Surrogate-model predictions

When the Li(100)/PtP2(100) interface is calculated with ML-r2SCAN+rVV10 (remark: this method failed a lab check: work of separation), the ideal work of separation (W_sep) is 2.52 J/m2.
We ran ML-r2SCAN+rVV10 on the interface between Tl(0001) and Sb2O3(100) (remark: this method failed a lab check: a work of adhesion's change between two substrates) and found that its separation work is 0.22 J/m2.
We ran ML-r2SCAN+rVV10 on the Ta(110)/Ir2P(110) interface and found that its ideal work of separation (W_sep) is 5.25 J/m2.
When the cubic La(110)/Ho(10-10) interface is calculated with ML-r2SCAN+rVV10, the ideal work of separation (W_sep) is 2.02 J/m2.
When the RuAl(111)/YAg(110) interface is calculated with ML-r2SCAN+rVV10, the ideal work of separation (W_sep) is 3.97 J/m2.
We ran ML-r2SCAN+rVV10 on the RuB2(100)/Ba3W2O9(01-12) interface (remark: this method failed a lab check: work of separation) and found that its ideal work of separation (W_sep) is 0.91 J/m2.
We ran ML-r2SCAN+rVV10 on the PtCoO2(01-12)/Ni3S2(01-12) interface and found that its ideal work of separation (W_sep) is 2.09 J/m2.
When the IrSi(101)/AuSn(10-10) interface is calculated with ML-r2SCAN+rVV10, the ideal work of separation (W_sep) is 2.01 J/m2.
We ran ML-r2SCAN+rVV10 on the interface between Ni(111) and BeO(11−20) (remark: this method failed a lab check: a work of adhesion's change between two substrates) and found that its separation work is 0.91 J/m2.
We ran ML-r2SCAN+rVV10 on Pm-3m YZn(111) on R-3m Bi3Se4(0001) and found that its ideal work of separation (W_sep) is 3.27 J/m2.
When the LaCuOSe(102)/SrHCl(001) interface is calculated with ML-r2SCAN+rVV10, the ideal work of separation (W_sep) is 0.61 J/m2.
We ran ML-r2SCAN+rVV10 on the Ru(0001)/SrMg2Sb2(0001) interface (remark: this method failed a lab check: work of separation) and found that its ideal work of separation (W_sep) is 2.15 J/m2.
When the Ni2B(101)/tetragonal YSi2(101) interface is calculated with ML-r2SCAN+rVV10, the ideal work of separation (W_sep) is 3.84 J/m2.
We ran ML-r2SCAN+rVV10 on the Ta3AlC2(0001)/ilmenite-type CaSnO3(0001) interface (remark: this method failed a lab check: work of separation) and found that its ideal work of separation (W_sep) is 2.23 J/m2.
When R-3m B13C2(01-15) on R-3 CaSnO3(01-12) is calculated with ML-r2SCAN+rVV10 (remark: this method failed a lab check: work of separation), the ideal work of separation (W_sep) is 2.49 J/m2.
When the Zr2Ni(110)/RbYS2(10-14) interface is calculated with ML-r2SCAN+rVV10 (remark: this method failed a lab check: work of separation), the ideal work of separation (W_sep) is 1.32 J/m2.